Compound	Symmetry	Functional	Cohesive energy [eV/atom]
Ge2Hf3Se2	R-3m	ML-DFT (r2SCAN)	5.6
CuPd2Ti	Pmmn	ML-DFT (r2SCAN)	4.7
Co3F2Ge	P6/mmm	ML-DFT (r2SCAN)	4.0
Sc2(TiN2)3	R-3c	ML-DFT (r2SCAN)	6.4
Ga3Hf3Rh	Cmcm	ML-DFT (r2SCAN)	5.4
CaLa2O4	P3m1	ML-r2SCAN+rVV10	6.7
AgAu4CaGa2YZn	P63/mcm	ML-DFT (r2SCAN)	3.5
O10Pb3Sc2SiSr2	R3m	ML-DFT (r2SCAN)	5.6
C6H8GdYO9S	P-1	ML-r2SCAN+rVV10	5.3
Cl5H14N2S4Sc	Ibam	ML-r2SCAN+rVV10	3.3
FeGe3Tl2	Cm	ML-DFT (r2SCAN)	3.2
KNi2O4	Fd-3m	ML-DFT (r2SCAN)	4.2